ML estimates for materials that may not exist (not calculations)

[ML-r²SCAN+rVV10 with HSE06 band edges] CuAl2 (101) [I4/mcm]/InF3 (0001) [R-3c] contact (remark: this method failed a lab check): Schottky barrier to the conduction band = 0.31 eV
[ML-r²SCAN+rVV10] Sn2As2O7 in P-1: bulk modulus B = 27.7 GPa
[ML-r²SCAN with HSE06 band edges] Hf4CuSi4 on diamond(001) (remark: this method failed a lab check): Schottky barrier to the conduction band = 3.92 eV
[ML-HSE06] lutetium trihydride in P-3c1: predicted band gap = 0.18 eV
[ML-r²SCAN] largely disordered Pb/HfSiO4 interface, with 7 O/nm² at the interface (remark: a learned potential made the glass; this method failed a lab check): effective work function (EWF) = 4.85 eV
[ML-r²SCAN] Ba35 O36 Zn1 in Cm, Ba_Zn + Zn_Ba antisite pair, charge: 0: formation energy of a pair of neighbouring anti-site defects = 1.45 eV
[ML-r²SCAN+rVV10] HfSe2 monolayer on a Cr (110) electrode: Wad (unrelaxed) = 1.88 J m-2
[ML-HSE06] Cd1 Cu2 Ge1 S2 Se2 in C2, Li-for-Cd substitution (remark: further charges may be stable): transition level ε(-/0) measured from the VBM = 0.06 eV